Machine-learning estimates, not calculations

TiAl3(101) (I4/mmm) on top of In6S7(001) (P21/m) by surrogate r2SCAN+rVV10 (remark: this method failed a lab check: work of separation) => W_sep 2.07 J/m²
Ni3Sn4(100) (C2/m) on top of YB4(100) (P4/mbm) by surrogate r2SCAN+rVV10 => W_sep 2.57 J/m²
ZrMo2(111) (Fd-3m) on top of HfSe3(001) (P21/m) by surrogate r2SCAN+rVV10 (remark: this method failed a lab check: work of separation) => W_sep 2.71 J/m²
Hf(0001)/spinel-structured MgAl2O4(001) interface by surrogate r2SCAN+rVV10 (remark: this method failed a lab check: a work of adhesion's change between two substrates) => W_sep 1.29 J/m²
NbB2(10-11) (P6/mmm) on top of MoO2(100) (P42/mnm) by surrogate r2SCAN+rVV10 => W_sep 1.34 J/m²
MoC(10-10) (P-6m2) on top of MoO2(100) (P42/mnm) by surrogate r2SCAN+rVV10 => W_sep 1.61 J/m²
Ta5N6(0001) (P63/mcm) on top of W(110) (Im-3m) by surrogate r2SCAN+rVV10 => W_sep 2.96 J/m²
ZrGe(010) (Pnma) on top of ScSb(100) (Fm-3m) by surrogate r2SCAN+rVV10 => W_sep 1.46 J/m²
Fm-3m K2PdCl6(100) on Fm-3m MgO(100) by surrogate r2SCAN+rVV10 => W_sep 0.27 J/m²
Pm-3n Mo3Ge(111) on P63/mmc InGaO3(0001) by surrogate r2SCAN+rVV10 (remark: this method failed a lab check: work of separation) => W_sep 2.66 J/m²
VIr3(111) (Pm-3m) on top of AlTi4N3(0001) (P63/mmc) by surrogate r2SCAN+rVV10 => W_sep 5.96 J/m²
Pmn21 TaIrTe4(001) on P63/mmc Nd(0001) by surrogate r2SCAN+rVV10 => W_sep 1.78 J/m²
YSi(001) (Cmcm) on top of Cu(111) (Fm-3m) by surrogate r2SCAN+rVV10 => W_sep 2.29 J/m²
Ir(111)/Co-terminated FeSi-structured CoSi(111) interface by surrogate r2SCAN+rVV10 (remark: this method has passed no lab check, and failed one on pairs that react) => W_sep 4.02 J/m²
Rh2O3(001) (Pbcn) on top of Gd2Ti2O7(110) (Fd-3m) by surrogate r2SCAN+rVV10 => W_sep 1.51 J/m²
Ti5Al2C3(0001) (R-3m) on top of HfB12(111) (Fm-3m) by surrogate r2SCAN+rVV10 => W_sep 8.38 J/m²
Ti6O(10-10) (P-31c) on top of Au(111) (Fm-3m) by surrogate r2SCAN+rVV10 => W_sep 4.15 J/m²
TbHg(110) (Pm-3m) on top of Y2MoO6(100) (C2/c) by surrogate r2SCAN+rVV10 (remark: this method failed a lab check: work of separation) => W_sep 2.16 J/m²
CoSn2(110) (I4/mcm) on top of Ta2N(0001) (P-31m) by surrogate r2SCAN+rVV10 => W_sep 3.91 J/m²
Pm-3m LaCd(111) on P-3m1 CaMg2N2(0001) by surrogate r2SCAN+rVV10 (remark: this method failed a lab check: work of separation) => W_sep 1.25 J/m²
Ta5B6(111) (Cmmm) on top of Nb2B3(010) (Cmcm) by surrogate r2SCAN+rVV10 => W_sep 5.13 J/m²
NbSb2(001) (C2/m) on top of LaSb5O12(10-14) (R-3m) by surrogate r2SCAN+rVV10 (remark: this method failed a lab check: work of separation) => W_sep 2.57 J/m²
CaAg(010) (Cmcm) on top of FeF2(110) (P42/mnm) by surrogate r2SCAN+rVV10 (remark: this method failed a lab check: work of separation) => W_sep 2.19 J/m²
Fd-3m MgIn2S4(100) on P4/nmm BiOF(001) by surrogate r2SCAN+rVV10 => W_sep 0.37 J/m²